Estimated by a model fitted to DFT

With ML-hybrid DFT (HSE06), we obtain for a pair made of beryllium incorporated on the lanthanum sublattice and lithium incorporated on the lanthanum sublattice in hexagonal La2O3 (remark: shallow levels aren't counted) a transition level above valence band (+1/0) of 1.26 eV. Calculations on As on O's site next to Fe on Ga's site in beta-Ga2O3 (space group C2/m) with ML-estimated hybrid DFT (HSE06) (remark: shallow levels aren't counted) yield a transition level above valence band (+5/+4) of 0.85 eV. Calculations on a pair made of niobium incorporated on the silicon sublattice and an oxygen self-interstitial in quartz (O2Si) (space group P3_221, trigonal) with ML-estimated hybrid DFT (HSE06) (remark: shallow levels aren't counted) yield a transition level above valence band (-1/-2) of 7.45 eV. With ML-estimated hybrid DFT (HSE06), we obtain for a pair made of niobium incorporated on the zinc sublattice and tungsten incorporated on the indium sublattice in GaInO4Zn (space group P2/m, monoclinic) (modeled as an ordered alloy) (remark: shallow levels aren't counted) a transition level above valence band (+6/+4) of 1.57 eV. With ML-predicted hybrid DFT (HSE06), we obtain for a pair made of zinc incorporated on the aluminum sublattice and a nitrogen interstitial in sapphire (Al2O3) (remark: shallow levels aren't counted) a transition level above valence band (+1/0) of 2.06 eV. Calculations on a pair made of carbon incorporated on the arsenic sublattice and lithium incorporated on the gallium sublattice in zinc-blende AsGa (space group F-43m, cubic) with ML-hybrid DFT (HSE06) (remark: shallow levels aren't counted) yield a transition level above valence band (-2/-3) of 0.85 eV. Calculations on Fe on Ti's site next to interstitial Li in tetragonal SrTiO3 (space group I4/mcm) with ML-hybrid DFT (HSE06) (remark: shallow levels aren't counted) yield a transition level above valence band (+3/+2) of 0.37 eV. Calculations on O on N's site next to interstitial Na in wurtzite AlN (space group P63mc) with ML-predicted hybrid DFT (HSE06) (remark: shallow levels aren't counted) yield a transition level above valence band (+2/0) of 4.11 eV. With ML-estimated hybrid DFT (HSE06), we obtain for Cd on Hf's site next to Si on Hf's site in monoclinic HfO2 (space group P21/c) (remark: shallow levels aren't counted) a transition level above valence band (0/-1) of 1.26 eV. With ML-estimated hybrid DFT (HSE06), we obtain for a pair made of zinc incorporated on the tungsten sublattice and a lithium interstitial in 2H-Se2W (remark: shallow levels aren't counted) a transition level above valence band (-1/-2) of 0.86 eV. Calculations on a pair made of fluorine incorporated on the germanium sublattice and a potassium interstitial in zinc-blende GeSi (space group F-43m, cubic) (modeled as an ordered alloy) with surrogate hybrid DFT (HSE06) (remark: shallow levels aren't counted) yield a transition level above valence band (+1/0) of 0.44 eV. Calculations on a pair made of titanium incorporated on the magnesium sublattice and titanium incorporated on the magnesium sublattice in MgO (space group Fm-3m, cubic) with surrogate hybrid DFT (HSE06) (remark: shallow levels aren't counted) yield a transition level above valence band (+1/0) of 5.03 eV.